formula & method & unrelaxed work of separation [J/m²] \\
\hline
monolayer WSSe (S side down) on TiN(100) & ML-r2SCAN+rVV10 & 0.69 \\
single-layer Bi₂Se₃ in contact with Ir(100) & ML-r2SCAN+rVV10 & 3.34 \\
monolayer PdS2 on Zn(10-10) & ML-r2SCAN+rVV10 & 0.44 \\
single-layer ZrS₂ in contact with Au(100) & ML-r2SCAN+rVV10 & 0.73 \\
single-layer ZrNCl in contact with IrTe₂ & ML-r2SCAN+rVV10 & 0.22 \\
single-layer WS₂ in contact with As(0001) & ML-r2SCAN+rVV10 & 0.27 \\
single-layer SnSe₂ in contact with Nb(100) & ML-r2SCAN+rVV10 & 7.04 \\
single-layer α-In₂Se₃ (octahedral In down) in contact with Mg(101̄0) & ML-r2SCAN+rVV10 & 2.40 \\
monolayer PtS2 on VN(100) & ML-r2SCAN+rVV10 & 0.95 \\
single-layer BiOCl in contact with RhTe₂ & ML-r2SCAN+rVV10 & 0.23 \\
monolayer PtSe2 on HfSiS & ML-r2SCAN+rVV10 & 0.30 \\
single-layer PtS₂ in contact with Ti₂CCl₂ & ML-r2SCAN+rVV10 & 0.24 \\
single-layer InSe in contact with Zn(0001) & ML-r2SCAN+rVV10 & 0.35 \\
monolayer SnS2 on TaSe2 & ML-r2SCAN+rVV10 & 0.24 \\
single-layer PtSe₂ in contact with TiC(100) & ML-r2SCAN+rVV10 & 0.65 \\
monolayer ZrS3 on Co(0001) & ML-r2SCAN+rVV10 & 2.44 \\
single-layer arsenene in contact with Zn(0001) & ML-r2SCAN+rVV10 & 0.47 \\
monolayer PbI2 on Ag(100) & ML-r2SCAN+rVV10 & 0.40 \\
monolayer Bi2Se3 on Mg(0001) & ML-r2SCAN+rVV10 & 2.07 \\
monolayer phosphorene on Fe(100) & ML-r2SCAN+rVV10 & 4.48 \\
single-layer HfS₂ in contact with Mg(101̄0) & ML-r2SCAN+rVV10 & 0.83 \\
single-layer PtTe₂ in contact with Cd(101̄0) & ML-r2SCAN+rVV10 & 0.52 \\
monolayer WSi2N4 on Rh(111) & ML-r2SCAN+rVV10 & 0.54 \\
single-layer MoTe₂ in contact with Nb(110) & ML-r2SCAN+rVV10 & 1.54 \\
single-layer α-In₂Se₃ (octahedral In down) in contact with Ta₂Se & ML-r2SCAN+rVV10 & 0.41 \\
single-layer PbI₂ in contact with Cu(111) & ML-r2SCAN+rVV10 & 0.42 \\
single-layer antimonene in contact with Ag(100) & ML-r2SCAN+rVV10 & 0.89 \\
single-layer MoSSe (Se side down) in contact with Nb(110) & ML-r2SCAN+rVV10 & 1.68 \\
single-layer HfSe₂ in contact with Ir(110) & ML-r2SCAN+rVV10 & 1.63 \\
single-layer WSi₂N₄ in contact with PdBi₂ & ML-r2SCAN+rVV10 & 0.31 \\
monolayer SnSe on TiN(100) & ML-r2SCAN+rVV10 & 0.79 \\
single-layer GeSe in contact with Ni(111) & ML-r2SCAN+rVV10 & 2.09 \\